amorphous Al-Zr-O-N (cation ratio Al:Zr = 83:17, N/(N+O) = 0.3) was studied in ML-r²SCAN+rVV10 (remark: a learned potential made the glass), where its Young's modulus equals 171 GPa.

Within ML-r²SCAN with HSE06 band edges, a C substitutional on P in PbHgP14 (space group Pnma) (remark: further charges may be stable) is found to have a transition level above valence band (0/-1) of 0.62 eV.

InS (space group Pnnm) was studied in ML-GGA-PBEsol, where its formation energy equals -0.56 eV/atom.

amorphous Hf-Sc-O-N (cation ratio Hf:Sc = 73:27, N/(N+O) = 0.5) was studied in ML-r²SCAN+rVV10 (remark: a learned potential made the glass), where its Young's modulus equals 159 GPa.

Within ML-r²SCAN, the (100) surface of Ni2Pd4CuBa (space group P4/mmm) is found to have a work function of 3.62 eV.

Within ML-r²SCAN, a neutral N monovacancy in Na4InN6 (space group Cmmm) (N-rich) is found to have a formation energy of 0.61 eV.

Within ML-HSE06, the (102) MgBa2O3 surface (space group Fddd) (from the bulk band edges) is found to have an ionization energy of 3.99 eV.

MoBiSnCo3As (space group Cmmm) was studied in ML-r²SCAN+rVV10, where its plasma frequency equals 2.85 eV.